Machine-learning estimates for known or invented materials (not calculations):

Calculations on the Mn-Fe-Cu-Al compound MnFeCuAl (Pmmm) with ML-DFT (r2SCAN) yield a magnetic moment of 1.160 μB/atom. With ML-r²SCAN+rVV10, we obtain for Sr<sub>2</sub>MgAs<sub>2</sub> (strontium magnesium arsenide) (Ibam) a widest phonon gap of 27 cm-1. Calculations on In2MnSbO8 (Cmmm) with ML-DFT (r2SCAN) yield a Curie Weiss temperature of 112 K. Calculations on C6H4Br2BeN2 (P21/c) with ML-r²SCAN+rVV10 yield a vibrational free energy (298 K) of 149 meV/atom. With ML-r²SCAN + spin-orbit coupling, we obtain for RbTlPaBr<sub>6</sub> (rubidium thallium protactinium bromide) (P-31c) a r2SCAN gap with the coupling of 1.05 eV. Calculations on ScCuNiSe3 (P212121) with ML-DFT (r2SCAN) yield a distance to the next conduction band of 0.04 eV. With ML-DFT (r2SCAN), we obtain for samarium pyrogermanate (Fd-3m) a hole density of states mass of 8.3 m_e. With ML-r²SCAN+rVV10, we obtain for ordered Ba<sub>0.5</sub>Ca<sub>0.5</sub>Te (Fd-3m) a cohesive energy of 4.32 eV/atom.